Crystal  Functional  Interface energy [J/m²]
La₄Rh₃/zinc telluride (001) interface  ML-r²SCAN  -1.17